ML estimates

When Sr₃Si₄P₆ (#11) is calculated with ML-r²SCAN, the valence-band hole effective mass is 0.67 m0. We ran ML-r²SCAN on BaCa₃Sb₄Br₄O₈ (#143) and found that its valence-band hole effective mass is 2.53 m0. When POBr₃ (#62) is calculated with ML-r²SCAN+rVV10, the valence-band hole effective mass is 3.5 m0. When RaAg₂ZrSi₂O₈ (#147) is calculated with ML-r²SCAN, the valence-band hole effective mass is 5.8 m0. When CuCd2AlS4 (I-42m) is calculated with ML-r²SCAN, averaged at 300 K, over all directions, the average hole effective mass is 1.76 m0. When RaGaAlSe₄ (#125) is calculated with ML-r²SCAN+rVV10, the valence-band hole effective mass is 1.08 m0. We ran ML-r²SCAN+rVV10 on Ni(NH₃)₄(SeCN)₂ (#12) and found that its valence-band hole effective mass is 5.3 m0. When NaLiZnP₂O₇ (#14) is calculated with ML-r²SCAN, the valence-band hole effective mass is 8.5 m0. When C₅H₁₁MnSO₆ (#9) is calculated with ML-r²SCAN+U+rVV10, the valence-band hole effective mass is 21.8 m0. When Hf2MnVO8 (P-31m) is calculated with ML-r²SCAN+U, the valence-band hole effective mass is 2.28 m0. When CsMoTcO7 (Pnnm) is calculated with ML-r²SCAN+U, the valence-band hole effective mass is 9.7 m0. We ran ML-r²SCAN+rVV10 on CsRbZnBr₄ (#11) and found that its valence-band hole effective mass is 1.35 m0. We ran ML-r²SCAN on NaLiCr₂S₄ (#160) and found that its valence-band hole effective mass is 2.80 m0. We ran ML-r²SCAN on Ca2MgZnGe4Sb4N4 (P-421m) and found that its valence-band hole effective mass is 0.34 m0. We ran ML-r²SCAN+U on MgAs2O2(PO4)2 (P1) and found that its valence-band hole effective mass is 4.1 m0. We ran ML-r²SCAN+U on Sc₄ZnFe₂Co₂O₁₂ (#84) and found that its valence-band hole effective mass is 6.6 m0. We ran ML-r²SCAN+U on Sr₃Zn₂O₅ (#71) and found that its valence-band hole effective mass is 1.30 m0. When La₃O₂F₅ (#62) is calculated with ML-r²SCAN, the valence-band hole effective mass is 3.7 m0. We ran ML-r²SCAN on Li₂AgSiO₄ (#7) and found that its valence-band hole effective mass is 7.9 m0. We ran ML-r²SCAN on Li₃LuBi₂Se₃S₃ (#4) and found that its valence-band hole effective mass is 0.62 m0. We ran ML-r²SCAN on Cs₂ZnTiO₄ (#82) and found that its valence-band hole effective mass is 4.3 m0. We ran ML-r²SCAN on H₅TlO₄ (#137) and found that its valence-band hole effective mass is 4.9 m0. When VSiSe₃ (#162) is calculated with ML-r²SCAN+rVV10, the valence-band hole effective mass is 2.94 m0. When K₂LaScS₄ (#10) is calculated with ML-r²SCAN+rVV10, the valence-band hole effective mass is 1.04 m0. When K₂₈Sn₇Se₃₃S (#14) is calculated with ML-r²SCAN+rVV10, the valence-band hole effective mass is 11.0 m0. We ran ML-r²SCAN+U on Cs₂PuO₂Cl₄ (#12) and found that its valence-band hole effective mass is 6.0 m0. We ran ML-r²SCAN+U on Cs₃BaPu₃CuO₁₃ (#9) and found that its valence-band hole effective mass is 9.1 m0. We ran ML-r²SCAN on KCaAl₂F₉ (#20) and found that its valence-band hole effective mass is 16.7 m0. We ran ML-r²SCAN+U on BaCaV2O5 (P4/mmm) and found that its valence-band hole effective mass is 2.86 m0. When ordered Cs₀.₅Na₀.₅I (#63) is calculated with ML-r²SCAN+rVV10, the valence-band hole effective mass is 2.11 m0. When FrRb2La(PO4)2 (P-3m1) is calculated with ML-r²SCAN, the valence-band hole effective mass is 6.3 m0. When NaAgB₂Cl₈ (#148) is calculated with ML-r²SCAN+rVV10, the valence-band hole effective mass is 7.4 m0.